K3ReO2(CN)4 (space group P-1) by ML-r²SCAN (remark: without LO-TO splitting) => maximum zone-center phonon frequency (no LO-TO splitting) 2175 cm⁻¹
LaPd2Ga2 (space group P4/nmm) by ML-r²SCAN (remark: without LO-TO splitting) => maximum zone-center phonon frequency (no LO-TO splitting) 211 cm⁻¹
ordered W0.875Mo0.125Se2 (space group P-6m2) by ML-r²SCAN (remark: without LO-TO splitting) => maximum zone-center phonon frequency (no LO-TO splitting) 338 cm⁻¹
Ba8Ga8O19 (space group C2/m) by ML-r²SCAN (remark: without LO-TO splitting) => maximum zone-center phonon frequency (no LO-TO splitting) 767 cm⁻¹
Ca12NbRhS14 (space group R3m) by ML-r2SCAN+rVV10 (remark: without LO-TO splitting) => maximum zone-center phonon frequency (no LO-TO splitting) 343 cm⁻¹
Ba2Ir3O8 (space group C2/m) by ML-PBEsol+U (remark: without LO-TO splitting) => maximum zone-center phonon frequency (no LO-TO splitting) 629 cm⁻¹
CsCaCoF6 (space group Pbcn) by ML-r2SCAN+U (remark: without LO-TO splitting) => maximum zone-center phonon frequency (no LO-TO splitting) 575 cm⁻¹
Cs3CeF7 (space group Cm) by ML-r²SCAN (remark: without LO-TO splitting) => maximum zone-center phonon frequency (no LO-TO splitting) 462 cm⁻¹
Cs2BaCuV2O8 (space group C2/c) by ML-r²SCAN (remark: without LO-TO splitting) => maximum zone-center phonon frequency (no LO-TO splitting) 919 cm⁻¹
Zn2GeON2 (space group P63mc) by ML-B3LYP (remark: without LO-TO splitting) => maximum zone-center phonon frequency (no LO-TO splitting) 781 cm⁻¹
BaBi2O6 (space group P-31m) by ML-r2SCAN+rVV10 (remark: without LO-TO splitting) => maximum zone-center phonon frequency (no LO-TO splitting) 579 cm⁻¹
Tl3NbSe4 (space group I-43m) by ML-r2SCAN+rVV10 (remark: without LO-TO splitting) => maximum zone-center phonon frequency (no LO-TO splitting) 307 cm⁻¹
WNi5Cu2 (space group I4/mmm) by ML-r²SCAN (remark: without LO-TO splitting) => maximum zone-center phonon frequency (no LO-TO splitting) 305 cm⁻¹
Sr2Y3ZrGa7O19 (space group P321) by ML-r²SCAN (remark: without LO-TO splitting) => maximum zone-center phonon frequency (no LO-TO splitting) 782 cm⁻¹
Cu2Nb4O11 (space group Cc) by ML-r²SCAN (remark: without LO-TO splitting) => maximum zone-center phonon frequency (no LO-TO splitting) 910 cm⁻¹
Nd3SbO7 (space group C2221) by ML-r²SCAN (remark: without LO-TO splitting) => maximum zone-center phonon frequency (no LO-TO splitting) 776 cm⁻¹
Gd4Ti3SnO14 (space group R-3m) by ML-r²SCAN (remark: without LO-TO splitting) => maximum zone-center phonon frequency (no LO-TO splitting) 772 cm⁻¹
HfAl2F8 (space group Cm) by ML-r²SCAN (remark: without LO-TO splitting) => maximum zone-center phonon frequency (no LO-TO splitting) 720 cm⁻¹
ordered NaBr0.5Cl0.5 (space group P62) by ML-r²SCAN (remark: without LO-TO splitting) => maximum zone-center phonon frequency (no LO-TO splitting) 220 cm⁻¹
NaCu3Te2 (space group R-3m) by ML-r²SCAN (remark: without LO-TO splitting) => maximum zone-center phonon frequency (no LO-TO splitting) 183 cm⁻¹
yttrium chromate(V) (space group I4122) by ML-r2SCAN+U (remark: without LO-TO splitting) => maximum zone-center phonon frequency (no LO-TO splitting) 885 cm⁻¹
NdY2GaS6 (space group Cmc21) by ML-r²SCAN (remark: without LO-TO splitting) => maximum zone-center phonon frequency (no LO-TO splitting) 373 cm⁻¹
Sn2SiSe6 (space group Ibam) by ML-r2SCAN+rVV10 (remark: without LO-TO splitting) => maximum zone-center phonon frequency (no LO-TO splitting) 447 cm⁻¹
cadmium aluminum selenide (space group I-4) by ML-r²SCAN (remark: without LO-TO splitting) => maximum zone-center phonon frequency (no LO-TO splitting) 380 cm⁻¹
YAgGe (space group P-62m) by ML-r²SCAN (remark: without LO-TO splitting) => maximum zone-center phonon frequency (no LO-TO splitting) 207 cm⁻¹
Rb2O2H2SeCl4 (space group Cmc21) by ML-r²SCAN (remark: without LO-TO splitting) => maximum zone-center phonon frequency (no LO-TO splitting) 3697 cm⁻¹
Mn5ZrO12 (space group C2/m) by ML-r2SCAN+U+rVV10 (remark: without LO-TO splitting) => maximum zone-center phonon frequency (no LO-TO splitting) 681 cm⁻¹
cesium tungstate (space group P-62m) by ML-r²SCAN (remark: without LO-TO splitting) => maximum zone-center phonon frequency (no LO-TO splitting) 938 cm⁻¹
MgMnZn2Cd3Ga4Se13 (space group I-4m2) by ML-r2SCAN+rVV10 (remark: without LO-TO splitting) => maximum zone-center phonon frequency (no LO-TO splitting) 296 cm⁻¹
Tl2MgHfTe4 (space group I-42m) by ML-HSEsol (remark: without LO-TO splitting) => maximum zone-center phonon frequency (no LO-TO splitting) 263 cm⁻¹
ordered CaSe0.5S0.5 (space group P-6m2) by ML-r2SCAN+rVV10 (remark: without LO-TO splitting) => maximum zone-center phonon frequency (no LO-TO splitting) 285 cm⁻¹
Nd2MoO6 (space group P21/c) by ML-r²SCAN (remark: without LO-TO splitting) => maximum zone-center phonon frequency (no LO-TO splitting) 810 cm⁻¹